Estimates, from a fitted model

Columns: ML-estimated band gap [electronvolts]; ML-estimated highest phonon frequency ω_max [cm⁻¹]; ML-estimated volume per atom [Å³]; ML-estimated formation enthalpy [eV/atom]
Ag2Te0.94Se0.06, 0.19, 180, 23, -0.12
H5Br2N, 4.77, 2800, 13.9, -0.55
tetragonal CuCrTe2 (#122), 0.24, 250, 24, -0.29
Sr6Ag4Ge2Se5S7, 2.16, 360, 24, -1.36
trigonal Mg3Si1.8Ge0.2H4O9 (#157), 6.73, 2800, 10.0, -2.46
Nd4GaBiO9, 3.47, 690, 15.4, -3.02
Y2CrS6, 1.26, 430, 20, -1.58
Zn4SnAs2P2, 0.91, 330, 20, -0.27
Ge0.62SeSn0.38, 0.96, 220, 25, -0.37
Al0.08Ga1.92SeS, 2.32, 380, 23, -0.97
Rb2ZnF4, 7.52, 400, 17.0, -2.91
La0.96Fe0.8Mn0.2O3, 1.85, 680, 12.1, -2.86
GaAlTe3, 1.34, 360, 31, -0.60
Ba2AgGe3, 0.33, 220, 28, -0.60
tetragonal CdIn2O0.4Te3.6 (#82), 1.19, 330, 33, -0.51
MoS1.98Te0.02, 1.81, 470, 17.8, -0.98